ML-r²SCAN gives LaAu2As2 (Cmcm) a heat of formation of -0.74 eV/atom.
ML-r²SCAN+rVV10 predicts that HfTe2Se (P3m1) has a heat of formation of -0.86 eV/atom.